CsNiInF6 [Imma] by ML-r2SCAN → electron effective mass m* 0.62 m_e
a-Ga60As22Se18 (at.%) by ML-r²SCAN+D3 (remark: a learned potential made the glass) → energy of formation -0.36 eV atom⁻¹
a-TiO2–Nb2O5–Ta2O5 (88.3 mol% TiO2, 8.4 mol% Nb2O5, 3.4 mol% Ta2O5) by ML-r2SCAN (remark: a learned potential made the glass) → static dielectric constant 30.4
W(110)/Ca-terminated CaZrO3(010) by ML-r²SCAN+rVV10 with HSE06 band edges → Schottky barrier to the conduction band 1.24 eV